Output of a DFT surrogate for materials that may not exist (not first-principles results):

When the Mg interstitial in As2OS2 in P4/nmm is calculated with an ML model of the study of a defect (r2SCAN+rVV10, against HSE06's band edges) (remark: further charges may be stable), the defect formation energy for a midgap Fermi level, minimized over the allowed atomic chemical potentials is 2.59 eV.

When Os2Ir3 in R-3m is calculated with ML-r2SCAN, the plasma frequency is 8.74 eV.

When the neutral Sc vacancy in ScMg12 in I-42m (Sc-rich) is calculated with ML-r2SCAN, the formation energy is 1.87 eV.

We ran ML-r2SCAN+rVV10 with HSE06 band edges on monolayer PbI2 in contact with RhTe2 (remark: this method failed a lab check) and found that its Schottky barrier height for electrons is 0.78 eV.